{"compound": "(110)-oriented cubic Ni5 Zr1 surface", "space_group": "F-43m, cubic", "method": "ML-RPBE", "adsorption energy of N by RPBE [eV]": -0.90}
{"compound": "(10-2)-oriented monoclinic Ca1 La1 O4 surface", "space_group": "P21/c, monoclinic", "method": "ML-r²SCAN", "adsorption energy of F by r2SCAN [eV]": 0.27}
{"compound": "(20-21)-oriented trigonal Bi1 Ta2 Te2 surface", "space_group": "P-3m1, trigonal", "method": "ML-RPBE", "adsorption energy of CO by RPBE [eV]": -1.04}
{"compound": "Gd2SnO", "space_group": "C2/m", "system": "(10-1) surface", "method": "ML-RPBE", "adsorption energy of N by RPBE [eV]": -0.64}
{"compound": "Mg2ZnAg4Pt5Au3", "space_group": "P4mm", "system": "(112) surface", "method": "an ML model of the study of adsorption in HSE06+D4 (starting from r²SCAN+rVV10's structures)", "adsorption energy of S by HSE06+D4 [eV]": -1.75}
{"compound": "V5Si3", "space_group": "I4/mcm", "system": "(213) surface", "method": "ML-RPBE", "adsorption energy of H by RPBE [eV]": -0.95}
{"compound": "ScZr3W2C6", "space_group": "P3m1", "system": "(10-10) surface", "method": "ML-BEEF-vdW, on RPBE's structures", "adsorption energy of CO by BEEF-vdW [eV]": -1.86}
{"compound": "(11-21)-oriented hexagonal La1 Rh6 Si4 surface", "space_group": "P-6m2, hexagonal", "method": "ML-r²SCAN", "adsorption energy of F by r2SCAN [eV]": -1.69}
{"compound": "(0001)-oriented hexagonal Rh2 Sb1 Te2 surface", "space_group": "P63/mmc, hexagonal", "method": "ML-RPBE", "adsorption energy of C by RPBE [eV]": 4.79}
{"compound": "Cu3Ni4VO8", "space_group": "C2/m", "system": "(201) surface", "method": "ML-RPBE", "adsorption energy of N by RPBE [eV]": 1.84}
{"compound": "(131)-oriented orthorhombic Ag1 Au4 Mg1 surface", "space_group": "Cmmm, orthorhombic", "method": "ML-RPBE", "adsorption energy of O by RPBE [eV]": 1.25}
{"compound": "(10-10)-oriented hexagonal Hf1 P1 surface", "space_group": "P63/mmc, hexagonal", "method": "ML-RPBE", "adsorption energy of OOH by RPBE [eV]": 1.85}
{"compound": "(10-3)-oriented monoclinic Lu1 N6 Ta3 surface", "space_group": "P21/m, monoclinic", "method": "an ML model of the study of adsorption in HSE06 (starting from r²SCAN+rVV10's structures)", "adsorption energy of CO by HSE06 [eV]": -0.99}
{"compound": "(0001)-oriented hexagonal C1 Co2 Pb2 surface", "space_group": "P63/mmc, hexagonal", "method": "ML-RPBE", "adsorption energy of C by RPBE [eV]": 4.34}
{"compound": "(112)-oriented tetragonal Ag1 Ga6 surface", "space_group": "P4/mmm, tetragonal", "method": "ML-RPBE", "adsorption energy of N by RPBE [eV]": 0.79}
{"compound": "Co2ZnIn5", "space_group": "Pnnm", "system": "(011) surface", "method": "an ML model of the study of adsorption in HSE06+D4 (starting from r²SCAN+rVV10's structures)", "adsorption energy of CO by HSE06+D4 [eV]": -2.01}